Estimates, from a fitted model

For each compound: ML-estimated volume per atom [Å³]; ML-estimated highest Raman-active frequency [cm⁻¹]
BaSr3GeN4 | 19.02 686
ClH₆KO₇ | 10.80 2900
LaCs₃P₂O₈ | 18.34 1080
In₀.₀₄Sn₀.₉₆S | 24.7 276
CsNaCl₂ | 30.5 188
Cu0.1Ti0.9B | 10.41 761
Cs₀.₅₄Co₀.₈₆V₁.₄₆F₆ | 13.95 620
Cs3GdCl6 | 37.8 245
Ba₂CuAs₂O₈ | 16.63 939
CaPdIn | 22.5 200
C₆H₂ClBrF₂ | 14.28 2993
Ti₂Pr₅HS₅O₇ | 16.84 1069
AlSr₃P₃ | 26.7 391
P21/m Ba2HoB2IO6 | 17.33 1464
Fe₂H₁₆S₃O₂₀ | 9.39 3371
Pbcn Cs₀.₁Na₁.₉MgPO₄F | 11.89 1171